Estimated by a model fitted to DFT

| crystal | space group | system | method | result |
|---|---|---|---|---|
| ZnS | F-43m | interstitial vanadium diffusion, zinc-blende, q = +2 | estimated HSE06 | migration barrier 1.37 eV |
| ZrO2 | P21/c | interstitial antimony diffusion, monoclinic, charge +3 | surrogate HSE06 | kinetic barrier to long-range diffusion 2.35 eV |
| bixbyite In2O3 | - | interstitial Cr with charge +1 | ML-estimated HSE06 | migration barrier 0.94 eV |
| Al2O3 | C2/m | As_Al + V_Al complex [-3], θ-phase | ML-estimated HSE06 | migration barrier 3.09 eV |
| zinc-blende AlAs | - | Lu on Al moving with a neighbouring V_Al [-3] | ML-estimated r2SCAN | long-range migration barrier 2.15 eV |
| diamond | - | As_C + V_C complex, q = 0 | surrogate HSE06 | migration barrier 8.48 eV |
| BeO | - | vacancy-assisted Cl on O sites (with V_O), q = +1, wurtzite | surrogate HSE06 | activation energy for migration 5.17 eV |
| hexagonal La2O3 | - | mobile interstitial Ag in the +2 charge state | ML-HSE06 | hopping barrier for long-range diffusion 1.01 eV |
| LiTaO3 | R3c | Ge on interstitial sites in the 0 charge state, rhombohedral | ML-predicted r2SCAN | migration barrier 0.86 eV |
| MgO | - | +1 state of Bi_int, rock-salt | ML-estimated HSE06 | migration barrier 1.06 eV |
| TiO2 | - | interstitially diffusing Sn [0], rutile | estimated r2SCAN | rate-limiting migration barrier 1.15 eV |
| InGaAs2 | - | interstitial Li atoms carrying total charge +1, ordered zinc-blende | ML-predicted r2SCAN | kinetic barrier to long-range diffusion 0.48 eV |
| ZnSe | F-43m | migration of interstitial Fe, zinc-blende, charge +3 | ML-r2SCAN | activation energy for migration 0.89 eV |
| orthorhombic Si2N2O | - | +3 state of Fe on interstitial sites | ML-estimated r2SCAN | diffusion barrier 0.72 eV |
| GeO2 | - | interstitial Ga atom carrying total charge +1, rutile | surrogate r2SCAN | migration barrier 0.49 eV |
| fcc Al | - | O_Al bound to a nearest-neighbour Al vacancy | surrogate r2SCAN | migration barrier 0.75 eV |